At the ML-r2SCAN level, orthorhombic La<sub>6</sub>AuZn<sub>5</sub> [Cmmm] shows an elastic shear modulus of 23.5 GPa.
At the ML model of a dielectric-dependent hybrid+SOC level, a β-Al<sub>1.5</sub>In<sub>0.25</sub>Ga<sub>0.25</sub>O<sub>3</sub>/β-Al<sub>0.25</sub>In<sub>0.25</sub>Ga<sub>1.5</sub>O<sub>3</sub> heterostructure on a (001) β-AlGaO<sub>3</sub> substrate (remark: this method failed a lab check) shows a valence-band edge of β-Al<sub>1.5</sub>In<sub>0.25</sub>Ga<sub>0.25</sub>O<sub>3</sub> above that of β-Al<sub>0.25</sub>In<sub>0.25</sub>Ga<sub>1.5</sub>O<sub>3</sub> of -0.32 eV.
At the ML-HSE06+SOC level, an In<sub>0.25</sub>Al<sub>0.25</sub>Ga<sub>0.5</sub>As/Ge heterostructure on a (001) In<sub>0.625</sub>Al<sub>0.375</sub>As substrate (remark: this method failed a lab check) shows a valence-band edge of In<sub>0.25</sub>Al<sub>0.25</sub>Ga<sub>0.5</sub>As above that of Ge of -0.69 eV.
According to ML-r2SCAN, the (21-30) surface of CaSn2P2 [P63/mmc] has a r2SCAN E<sub>ad</sub>(CH<sub>3</sub>) of 0.48 eV.